Estimates, from a fitted model

compound | ML-estimated bulk modulus [GPa]
Ba3MnRuO7 | 110
Ta0.9Nb0.1N0.927 | 340
BaMg2HgIn2 | 39
TlRh2 | 170
ruthenium dinitride | 340
ordered Ba2Sr0.5Ca2.5Bi2N2 | 41
K5Zn2Cl9 | 16
Zn0.88Fe0.12S | 74